# Output of a DFT surrogate for possibly hypothetical materials

ML-r²SCAN+rVV10 with HSE06 band edges run on tetragonal MgF2(101) on trigonal SrMg2N2(0001) finished: valence offset (film less substrate) = -5.95 eV
ML-r²SCAN+rVV10 with HSE06 band edges run on rhombohedral CuInO2(11-20) on monoclinic ScNbO4(11-1) finished: valence offset (film less substrate) = 2.46 eV
ML-r²SCAN+rVV10 with HSE06 band edges run on orthorhombic CdP2(100) on hexagonal MoTe2(0001) finished: valence offset (film less substrate) = 0.24 eV
ML-r²SCAN+rVV10 with HSE06 band edges run on wolframite-type ZnWO4(010) on hexagonal Na3P(0001) finished: valence offset (film less substrate) = -3.66 eV